{"compound": "InₓGa₁₋ₓAs (x = 0.8125)/AlₓGa₁₋ₓSb (x = 0.1875) heterojunction, coherently strained to (001)-oriented InP", "method": "ML-HSE06+SOC", "remark": "this method failed a lab check", "valence band offset (first layer relative to the second layer) [eV]": -0.7}
{"compound": "Li₂S", "space_group": "Fm-3m, cubic", "system": "interstitial Li, under the most favorable growth conditions for the defect", "method": "ML-r2SCAN with HSE06 band edges", "remark": "further charges may be stable", "ΔHf (EF = E_VBM + Eg/2) [eV]": -0.2}
{"compound": "Ru2ZrIn", "space_group": "R3", "method": "ML-optB86b-vdW", "estimated band gap [eV]": 0.0}
{"compound": "amorphous Ti64La36 oxide", "method": "ML-r²SCAN", "remark": "a learned potential made the glass", "DC dielectric constant": 27}
{"compound": "C6H6N4O", "space_group": "P21/c", "system": "O migration by the vacancy mechanism, charge: -2, path: the easiest", "method": "ML-HSE06 on a learned potential's paths", "diffusion energy barrier [eV]": 1.2}
{"compound": "Tl(OH)F₂·H₂O", "space_group": "Cm, monoclinic", "method": "ML-r2SCAN+rVV10", "E_form [eV atom⁻¹]": -1.4}
{"compound": "LuMgCo4", "space_group": "P21212", "method": "ML-MS2", "compression modulus [GPa]": 135}
{"compound": "K2AuS", "space_group": "P21/m", "system": "(10-1) surface", "method": "an ML model of the study of adsorption in HSE06 (starting from r2SCAN's structures)", "E_ads of CO (HSE06) [eV]": -0.4}
{"compound": "TaB₂ contact to CdTe(001)", "method": "ML-r²SCAN", "interface energy per unit area [J m-2]": 1.3}
{"compound": "amorphous Hf74Zr15Ba11 oxide", "method": "ML-r2SCAN+rVV10", "remark": "a learned potential made the glass", "Young's modulus [GPa]": 125}
{"compound": "ScHfAuZn", "space_group": "F-43m", "method": "ML-r²SCAN", "estimated band gap [eV]": 0.0}
{"compound": "CaCu₂GeS₄", "space_group": "P3₁21, trigonal", "method": "ML-HSE06", "estimated band gap [eV]": 2.5}
{"compound": "Ru₂Si contact to c-BN(110)", "method": "ML-r2SCAN with HSE06 band edges", "remark": "this method failed a lab check", "Schottky barrier Φn [eV]": 3.0}
{"compound": "BaPtS₃", "space_group": "Pna2₁, orthorhombic", "method": "ML-r2SCAN+rVV10", "E_form [eV atom⁻¹]": -1.2}
{"compound": "NbPt₂Ta₂(001) surface", "space_group": "I4/mmm, tetragonal", "method": "ML-r²SCAN", "H₂O adsorption energy (r2SCAN) [eV]": -0.4}
{"compound": "HoP₂Rh₂(103) surface", "space_group": "I4/mmm, tetragonal", "method": "ML-RPBE", "RPBE-calculated oxygen adsorption energy ΔE_O* [eV]": -0.7}